These calculated values have been blurred a little, so none is exact

compound & space group & system & method & remark & result \\
\hline
wurtzite AlN & - & Hf on Al's site next to O on N's site & approximate HSE06 & - & binding energy with the Fermi level at the conduction band's bottom 1.96 eV \\
Co & P63/mmc & interstitial O atoms, hcp & approximate r2SCAN & - & diffusion barrier (within the (0 0 1) plane) 0.63 eV \\
zircon-type HfSiO4 & - & F_O substitutional defect next to a vacant Si site & approximate HSE06 & F_O–v_Si can rearrange into a lower defect; the host may rearrange around F_O(-1); v_Si(-4) may not be converged; v_Si can rearrange into a lower defect & binding energy (positive if they attract) (Fermi level at the conduction band's bottom) -0.06 eV \\
GeO2 & P3121 & Cl migration by the vacancy mechanism, α-quartz, on O's site, paired with a vacancy of O, charge +3 & approximate r2SCAN & The guest and the vacancy have formal charges of one sign, so they may repel, and be kept together only by the definition & migration barrier (along [0 0 1]) 2.9 eV \\